According to ML-r2SCAN, VRhIrPt (Pmmm) has a formation energy from the elements of -0.47 eV per atom.